{"formula": "SnBa7", "sg": "P-43m", "xc": "ML-r2SCAN meta-GGA", "reflectivity at 450 nm [%]": 45.3}
{"formula": "FePtGe4", "sg": "I422", "xc": "ML-r2SCAN meta-GGA", "magnetic moment [Bohr magnetons per atom]": 0.000}
{"formula": "C2H10Br2N2Ru", "sg": "P4/mnc", "xc": "ML-r²SCAN+rVV10 shifted to the HSE06 gap", "photon energy at which the direct absorption coefficient reaches 10 μm⁻¹ [eV]": 3.62}
{"formula": "NaScZrSe4", "sg": "Imma", "case": "at 300 K", "xc": "ML-r²SCAN+rVV10", "κ_ph with boundary scattering for 100 nm grains [W/(m·K)]": 1.50}